Machine-learning estimates, not calculations

Crystal	Theory	Remark	Work of separation [J/m²]
Al3Sc(111) on TiSi2(001) (C54 structure)	ML-predicted r²SCAN+rVV10	this method has passed no lab check, and failed one on pairs that react	2.9
B-type pentoxide-type Nb2O5(100) covered by CuZn(110)	ML-predicted r²SCAN+rVV10	this method failed a lab check: a work of adhesion's change between two substrates	0.9